Machine-learning estimates for real and hypothetical materials.

Mg3P2 (Ia-3), interstitial Au; ML-HSE06 hybrid DFT (remark: further charges may be stable); transition level above valence band (+1/0) 2.03 eV
YAgGa (P-6m2); ML-r2SCAN meta-GGA; bulk modulus 81 GPa